# A fitted model's guesses for possibly hypothetical materials (not calculations)

Crystal, Theory, Remark, Result
Si0.06C0.89N0.05 glass (mass density 3.176 g cm⁻³), ML-r²SCAN+rVV10, a learned potential made the glass, ΔE_form 0.55 eV/atom
cobalt containing dissolved carbon at 700 kelvin, ML-DFT (r2SCAN), -, intergranular segregation free energy -0.66 eV
Al0.56Si0.44OxNy glass (N/(N+O) = 0.38), ML-DFT (r2SCAN), a learned potential made the glass, static dielectric constant ε0 8.1
amorphous Ge25Si13S53Sr9, ML-r²SCAN with HSE06's shift, a learned potential made the glass; this method failed a lab check, estimated optical gap E_opt from Tauc extrapolation 1.94 eV